Machine-learning estimates, not calculations

formula & symmetry & system & functional & migration barrier [eV] \\
\hline
SiO$_{2}$ & P3$_{2}$21, #154 & interstitial bromine (Br$_\text{i}$) diffusion, α-quartz, q = +1 & ML-DFT-HSE06 & 0.44 \\
C & Fd$\bar{3}$m, #227 & interstitial vanadium diffusion, diamond-cubic, q = -1 & surrogate DFT-r2SCAN & 3.44 \\
Si$_{3}$N$_{4}$ & P6$_{3}$/m, #176 & interstitial bismuth (Bi$_\text{i}$) diffusion, β-phase, q = -1 & surrogate DFT-HSE06 & 0.29 \\
AlLaO$_{3}$ & R$\bar{3}$c, #167 & interstitial cobalt (Co$_\text{i}$) diffusion, rhombohedral, q = +3 & surrogate DFT-HSE06 & 2.57 \\
BN & P6$_{3}$/mmc, #194 & interstitial aluminum (Al$_\text{i}$) diffusion, hexagonal, q = -1 & ML-estimated DFT-HSE06 & 0.33 \\
Ta & Im$\bar{3}$m, #229 & diffusion of the Li$_\text{Ta}$-V$_\text{Ta}$ complex, bcc & surrogate DFT-r2SCAN & 0.83 \\
Si & Fd$\bar{3}$m, #227 & diffusion of the Sc$_\text{Si}$-V$_\text{Si}$ complex, diamond-cubic, q = 0 & ML-DFT-HSE06 & 2.38 \\
Al$_{2}$O$_{3}$ & R$\bar{3}$c, #167 & diffusion of the Ni$_\text{Al}$-V$_\text{Al}$ complex, corundum, q = -3 & surrogate DFT-r2SCAN & 2.36 \\